Estimated by a model fitted to DFT

{"compound": "ScRh3(100) [Pm-3m] deposited on Zr(0001) [P63/mmc]", "method": "surrogate r²SCAN+rVV10", "work of separation [J m⁻²]": 5.95}
{"compound": "Nb3Si(100) [P42/n] deposited on Ba3GeO(010) [Pnma]", "method": "surrogate r²SCAN+rVV10", "remark": "this method failed a lab check: work of separation", "work of separation [J m⁻²]": 1.54}
{"compound": "Cr(110)/Li2O(111)", "method": "surrogate r²SCAN+rVV10", "remark": "this method failed a lab check: a work of adhesion's change between two substrates", "work of separation [J m⁻²]": 0.61}
{"compound": "TaAs(103) [I41md] deposited on Ti4O5(101) [I4/m]", "method": "surrogate r²SCAN+rVV10", "work of separation [J m⁻²]": 2.79}
{"compound": "P42/mnm CoF2(100) on P42/mnm MgF2(100)", "method": "surrogate r²SCAN+rVV10", "work of separation [J m⁻²]": 1.72}
{"compound": "F-43m CdTe(110) on F-43m ScAuSn(110)", "method": "surrogate r²SCAN+rVV10", "work of separation [J m⁻²]": 1.48}
{"compound": "F-43m CdS(100) on Pm-3m CsPbCl3(100)", "method": "surrogate r²SCAN+rVV10", "work of separation [J m⁻²]": 0.73}
{"compound": "NbIr3(111) [Pm-3m] deposited on CoSi(111) [P213]", "method": "surrogate r²SCAN+rVV10", "work of separation [J m⁻²]": 4.44}